spinel Lu2MnSe4, (210) face | ML-r²SCAN+rVV10 | E_vac − E_VBM 5.4 eV
SrBiCuSe3 [P21/m], (100) surface | ML-r²SCAN+rVV10 | E_vac − E_VBM 4.3 eV
Cu3SnO5 [P21], (001) surface | ML-r²SCAN+rVV10 | E_vac − E_VBM 5.9 eV
monoclinic Ba4P2O [P21/c], (010) face | ML-r²SCAN+rVV10 | E_vac − E_VBM 2.4 eV
monoclinic La7Ti3Se4NO11 [C2/m], (20-1) face | ML-r²SCAN | E_vac − E_VBM 4.9 eV
NaGdMgTeO6 [P21], (001) surface | ML-r²SCAN | E_vac − E_VBM 5.4 eV
orthorhombic GeSF2 [Pna21], (010) face | ML-r²SCAN | E_vac − E_VBM 8.3 eV
orthorhombic Sr2ZrGeO6 [Ima2], (010) face | ML-r²SCAN+rVV10 | E_vac − E_VBM 6.3 eV
hexagonal Li2Cr3SbO8 [P63mc], (10-12) face | ML-r²SCAN+U+rVV10 | E_vac − E_VBM 4.9 eV
monoclinic LaMoS4 [C2/c], (010) face | ML-r²SCAN | E_vac − E_VBM 5.2 eV
orthorhombic Cs3YBiSb [Pbcm], (111) face | ML-r²SCAN | E_vac − E_VBM 2.2 eV
ZrCaN2 [R-3m], (10-14) surface | ML-r²SCAN | E_vac − E_VBM 3.5 eV
monoclinic Rb3SnS3 [C2/m], (112) face | ML-r²SCAN | E_vac − E_VBM 3.7 eV
rhombohedral Cd3BeS8 [R3], (10-14) face | ML-r²SCAN | E_vac − E_VBM 5.4 eV
tetragonal AgScHfTe4 [P4122], (110) face | ML-r²SCAN | E_vac − E_VBM 5.3 eV
ScTiInSe5 [Pmc21], (120) surface | ML-r²SCAN+rVV10 | E_vac − E_VBM 5.8 eV